A fitted model's guesses for known or invented materials (not calculations).

We ran ML-HSE on CdZnO2(1 5 0) in No. 36 (from the bulk band edges) and found that its ionization potential (IP) is 6.41 eV.